Estimated by a model fitted to DFT

Q: What does ML-r²SCAN+rVV10 give for I4/mmm NbGa3(101) on Pbcn Mo2C(010)?
A: The ideal work of separation is 4.06 J/m².

Task: estimate the ML-r²SCAN+rVV10 result for rhombohedral KLaO2(0001) on top of hexagonal WS2(0001).
Answer: ideal work of separation 0.26 J/m²

Q: What does ML-r²SCAN+rVV10 give for cubic LaH2(110) on top of fcc Ag(111)?
A: The ideal work of separation is 1.34 J/m².

Q: What does ML-r²SCAN+rVV10 give for fcc Al(111) on top of hexagonal LiO(10-10) (remark: this method failed a lab check: work of separation)?
A: The ideal work of separation is 0.81 J/m².